Surrogate-model predictions

Formula; Symmetry; Case; Method; Result
zinc-blende GaAs; -; substitutional B on the Ga sublattice paired with F substituting for As; estimated HSE06; binding energy with pair and constituents neutral 0.47 eV
ceria (CeO2); Fm-3m; nearest-neighbor pair of a chlorine interstitial and the cerium vacancy; ML-estimated HSE06; energy lowering upon pairing, v_Ce(-2) + Cl_i(+1) → v_Ce–Cl_i(-1) 2.66 eV
silicon; -; substitutional Zr on the Si sublattice beside Ga at a Si site; ML-predicted HSE06; binding energy evaluated at mid-gap 0.03 eV
bulk 2H-WSe2; -; Hf_W-H_i complex; ML-estimated HSE06; charge-conserving binding energy for Hf_W(-2) + H_i(+1) → Hf_W–H_i(-1) 1.12 eV
tetragonal GeO2; -; Ca_Ge-Fe_Ge complex; estimated HSE06; binding energy (positive if they attract) (Ca_Ge(-2) + Fe_Ge(0) → Ca_Ge–Fe_Ge(-2)) 0.5 eV
3C-SiC; F-43m; substitutional germanium on the silicon sublattice paired with a carbon vacancy; ML-predicted HSE06; charge-conserving binding energy for Ge_Si(0) + v_C(0) → Ge_Si–v_C(0) 0.45 eV
crystalline InGaZnO4, with Ga and Zn ordered in rows; -; vacant O site immediately neighbouring the Mn_Ga substitutional defect; estimated HSE06; pair binding energy at total charge +3 -0.62 eV
rutile (TiO2); -; Ge on Ti's site next to a vacancy of Ti; estimated HSE06; energy lowering upon pairing, Ge_Ti(0) + v_Ti(-4) → Ge_Ti–v_Ti(-4) 0.04 eV
rhombohedral LaAlO3; -; complex of an As_O substitution and a Ca atom occupying a La site; surrogate HSE06; binding energy (attraction positive) for As_O(+1) + Ca_La(-1) → As_O–Ca_La(0) 0.52 eV
monoclinic HfO2; P21/c; one Cu atom in an interstitial position and the Be_i defect on neighbouring sites; estimated HSE06; complex binding energy, Be_i(0) + Cu_i(+1) → Be_i–Cu_i(+1) 0.6 eV
wurtzite GaN; P63mc; 1NN complex of Na substituting for Ga with substitutional Sc on the Ga site; estimated HSE06; binding energy (positive if they attract) (Na_Ga(-1) + Sc_Ga(0) → Na_Ga–Sc_Ga(-1)) 0.05 eV
bulk hexagonal BN; -; Zr on the B sublattice and S occupying one N site on neighbouring sites; ML-predicted HSE06; binding energy (Fermi level at the conduction band's bottom) 1.63 eV